Machine-learning estimates, not calculations

| crystal | space group | case | theory | remark | result |
|---|---|---|---|---|---|
| α-quartz SiO2 | P3221 | F–Cu defect pair (F_O–Cu_Si) | ML-estimated HSE06 | shallow levels aren't counted | transition level above valence band (+1/0) 0.6 eV |
| monoclinic indium gallium zinc oxide InGaZnO4 | P2/m | Sc–B defect pair (Sc_In–B_Ga), alloy with ordered site occupancy | ML-predicted HSE06 | shallow levels aren't counted | transition level above valence band (+1/0) 0.32 eV |
| baddeleyite-type HfO2 | - | N–Lu defect pair (N_O–Lu_Hf) | surrogate HSE06 | shallow levels aren't counted | transition level above valence band (+4/+3) 0.73 eV |
| BN | F-43m | C on N's site next to Zn on B's site | ML-HSE06 | shallow levels aren't counted | transition level above valence band (-1/-2) 2.83 eV |
| C | Fd-3m | P on C's site next to interstitial Cl | ML-HSE06 | shallow levels aren't counted | transition level above valence band (0/-1) 4.86 eV |
| beta-Si3N4 | P63/m | Se–Ba defect pair (Se_N–Ba_Si) | ML-predicted HSE06 | shallow levels aren't counted | transition level above valence band (-1/-3) 5.61 eV |
| 4H-SiC | P63mc | Zn on Si's site next to interstitial C | ML-HSE06 | shallow levels aren't counted | transition level above valence band (+1/0) 0.68 eV |
| sinoite (Si2N2O) | - | W–Ba defect pair (W_Si–Ba_Si) | ML-predicted HSE06 | shallow levels aren't counted | transition level above valence band (-1/-2) 4.26 eV |
| monoclinic ordered Hf0.5Zr0.5O2 | Pc | Re–C defect pair (Re_Zr–C_Zr), alloy with ordered site occupancy | surrogate HSE06 | shallow levels aren't counted | transition level above valence band (+2/+1) 3 eV |
| cubic CdTe | - | Na–Ag defect pair (Na_Cd–Ag_Cd) | ML-predicted HSE06 | shallow levels aren't counted | transition level above valence band (-1/-2) 0.51 eV |
| alpha-Al2O3 | R-3c | interstitial Fe next to interstitial Ni | surrogate HSE06 | shallow levels aren't counted | transition level above valence band (+1/0) 5 eV |
| rutile TiO2 | P42/mnm | P–Fe defect pair (P_Ti–Fe_Ti) | ML-predicted HSE06 | shallow levels aren't counted | transition level above valence band (+1/0) 0.96 eV |
| cubic GaAs | - | Mo–Ga defect pair (Mo_Ga–Ga_As) | surrogate HSE06 | shallow levels aren't counted | transition level above valence band (+1/0) 0.2 eV |
| bixbyite In2O3 | Ia-3 | Na–C defect pair (Na_i–C_O) | estimated HSE06 | shallow levels aren't counted | transition level above valence band (0/-1) 2.6 eV |
| wurtzite GaN | P63mc | Li on Ga's site next to Sn on Ga's site | ML-predicted HSE06 | shallow levels aren't counted | transition level above valence band (+1/0) 0.22 eV |
| argutite (GeO2) | - | La–Ba defect pair (La_Ge–Ba_Ge) | ML-estimated HSE06 | shallow levels aren't counted | transition level above valence band (-2/-3) 2.23 eV |
| beta-Ga2O3 | C2/m | Na on Ga's site next to Ti on Ga's site | estimated HSE06 | shallow levels aren't counted | transition level above valence band (+2/+1) 0.25 eV |
| wurtzite AlN | P63mc | C on Al's site next to interstitial Mn | estimated HSE06 | shallow levels aren't counted | transition level above valence band (+4/+3) 0.51 eV |
| monoclinic ZrO2 | - | N–Si defect pair (N_i–Si_Zr) | surrogate HSE06 | shallow levels aren't counted | transition level above valence band (-2/-3) 5.21 eV |
| diamond-cubic Ge | - | Zn–Mg defect pair (Zn_Ge–Mg_Ge) | ML-predicted HSE06 | shallow levels aren't counted | transition level above valence band (-1/-2) 0.15 eV |
| rutile SnO2 | P42/mnm | I on O's site next to a vacancy of Sn | ML-estimated HSE06 | shallow levels aren't counted | transition level above valence band (0/-1) 2.14 eV |
| hexagonal La2O3 | P-3m1 | Mn–Al defect pair (Mn_La–Al_La) | surrogate HSE06 | shallow levels aren't counted | transition level above valence band (+2/+1) 0.82 eV |
| zinc-blende GaSb | - | Ni–vacancy defect pair (Ni_i–V_Ga) | surrogate HSE06 | shallow levels aren't counted | transition level above valence band (0/-1) 0.11 eV |
| zinc-blende InP | F-43m | N–Cu defect pair (N_i–Cu_i) | surrogate HSE06 | shallow levels aren't counted | transition level above valence band (+2/+1) 0.16 eV |
| CaF2 | Fm-3m | S on F's site next to interstitial H | ML-estimated HSE06 | shallow levels aren't counted | transition level above valence band (+1/0) 3.1 eV |
| cubic ZnSe | - | S–Nb defect pair (S_Se–Nb_Zn) | estimated HSE06 | shallow levels aren't counted | transition level above valence band (0/-1) 2.32 eV |
| cubic Y2O3 | Ia-3 | Cu–F defect pair (Cu_i–F_O) | surrogate HSE06 | shallow levels aren't counted | transition level above valence band (+2/0) 4.32 eV |
| tetragonal HfSiO4 | I41/amd | Zn–Al defect pair (Zn_Hf–Al_Si) | estimated HSE06 | shallow levels aren't counted | transition level above valence band (-2/-3) 1.94 eV |
| zircon (ZrSiO4) | - | Cr–O defect pair (Cr_i–O_Si) | estimated HSE06 | shallow levels aren't counted | transition level above valence band (-2/-3) 6.08 eV |
| antiferrodistortive SrTiO3 | - | Y–Ta defect pair (Y_Ti–Ta_Sr) | ML-predicted HSE06 | shallow levels aren't counted | transition level above valence band (+1/0) 3.13 eV |
| CuAu-type In0.5Ga0.5As | - | complex formed by an interstitial vanadium atom and Nb incorporated on the Ga sublattice, alloy with ordered site occupancy | ML-predicted HSE06 | shallow levels aren't counted | transition level above valence band (+2/+1) 0.22 eV |
| zinc-blende SiGe | F-43m | Be on Ge's site next to vanadium (V, which isn't a vacancy) on Si's site, an ordered alloy | surrogate HSE06 | shallow levels aren't counted | transition level above valence band (-1/-2) 0.92 eV |